Surrogate-model predictions

Compound  Theory  Remark  Work of separation W_sep [J/m2]
Cmc21 ZrGeTe4(010) on Fm-3m KCl(110)  surrogate r2SCAN+rVV10  -  0.18
cubic MgAu(111)/cubic InP(111)B  surrogate r2SCAN+rVV10  this method failed a lab check: work of separation  1.62
Ti(0001) bonded to MoSi-ended Mo3Si(001)  surrogate r2SCAN+rVV10  this method has passed no lab check, and failed one on pairs that react  4.75
cubic YH2(110)/hcp Lu(10-11)  surrogate r2SCAN+rVV10  -  2.01
L12 ScRh3(110)/cubic BN(110)  surrogate r2SCAN+rVV10  this method failed a lab check: work of separation  1.99
CsCl-type NdCd(100)/β-Ta2N(0001)  surrogate r2SCAN+rVV10  -  3.55
orthorhombic PtGe2(010)/antiperovskite Ti3AlC(110)  surrogate r2SCAN+rVV10  -  4
hexagonal Ti2GaC(0001)/CsCl-type HoHg(111)  surrogate r2SCAN+rVV10  -  3.11
C2/c Ta6S(100) on P63/mmc Pt2B(0001)  surrogate r2SCAN+rVV10  -  4.05
Sr(001) bonded to NbO(110)  surrogate r2SCAN+rVV10  this method has passed no lab check, and failed one on pairs that react  1.72
La(111) on Al2O3(01−12) (corundum structure)  surrogate r2SCAN+rVV10  this method failed a lab check: a work of adhesion's change between two substrates  1.57
orthorhombic Ni3B(001)/tetragonal Ta2Si(101)  surrogate r2SCAN+rVV10  -  4.93
P42/nmc ZrO2(100) on Pnma MoO3(100)  surrogate r2SCAN+rVV10  -  0.63
tetragonal MoSi2(101)/cubic RbCaF3(110)  surrogate r2SCAN+rVV10  this method failed a lab check: work of separation  0.82
α2-Ti3Al(0001)/cubic ZnSe(110)  surrogate r2SCAN+rVV10  this method failed a lab check: work of separation  2.06
Pm-3m SrHg(110) on Pnma YScO3(100)  surrogate r2SCAN+rVV10  this method failed a lab check: work of separation  1.33
tetragonal TaP(001)/anti-Ruddlesden-Popper Ca4P2O(001)  surrogate r2SCAN+rVV10  this method failed a lab check: work of separation  1.8
hexagonal NiAs(10-10)/kagome CoSn(0001)  surrogate r2SCAN+rVV10  -  2.51
cubic BaSnO3(100)/rhombohedral RbSmS2(0001)  surrogate r2SCAN+rVV10  -  0.52
rock-salt HgPo(110)/tetragonal Ni3P(110)  surrogate r2SCAN+rVV10  -  1.74
La(001) bonded to AlPO4(10−12)  surrogate r2SCAN+rVV10  this method failed a lab check: a work of adhesion's change between two substrates  1.27
hexagonal ZnO(0001)A/hexagonal Nd2O3(0001)  surrogate r2SCAN+rVV10  -  2.55
Mg(0001) bonded to layered boron nitride-structured BN(0001)  surrogate r2SCAN+rVV10  this method failed its lab check  0.23
Fd-3m ScNi2(111) on I4/mmm Pa(110)  surrogate r2SCAN+rVV10  -  4.42